Machine-learning estimates, not calculations

ZnGaInO$_4$ [P2/m], complex of a Ga antisite on the Zn site and In-site Mg, modeled as an ordered alloy by surrogate HSE -> binding energy (positive if they attract) (between neutral defects) 2.86 eV